Estimates for ideal, clean interfaces

TiAl(101) on PbF2(111) (fluorite structure) by ML-r2SCAN+rVV10 (remark: this method failed a lab check: a work of adhesion's change between two substrates) -> work of separation 1.3 J/m²
rhombohedral NaBiO₃ (0001) covered by cubic FeNi₃ (111) by ML-r2SCAN+rVV10 (remark: this method failed a lab check: work of separation) -> work of separation 3.5 J/m²
rhombohedral B₆P (0001) covered by monoclinic Co₂Al₉ (101) by ML-r2SCAN+rVV10 (remark: this method failed a lab check: work of separation) -> work of separation 3.3 J/m²
Pm-3m MgPd(100) on P63mc GaN(10-10) by ML-r2SCAN+rVV10 (remark: this method failed a lab check: work of separation) -> work of separation 2.1 J/m²